Approximate values from a learned model (not simulated directly)

Compound	Space group	System	Theory	Remark	Result
ZrGeO4	I41/amd	interstitial H	an ML model of the study of a defect (r2SCAN, against HSE06's band edges)	further charges may be stable	E_form (mid-gap Fermi level, growth conditions favoring the defect) 0.83 eV
Os4WZr	F-43m	-	ML-r²SCAN	-	formation energy per atom -0.06 eV/atom
calcium metasilicate	Pm-3m	(111)-oriented surface	an ML model of the study of adsorption in HSE06+D4 (starting from r2SCAN's structures)	-	adsorption energy ΔE_O calculated with HSE06+D4 2.64 eV
Ir9O35Ru7Si	Cmmm	-	ML-r²SCAN	-	average linear thermal expansion coefficient at 300 K 3.9 ppm/°C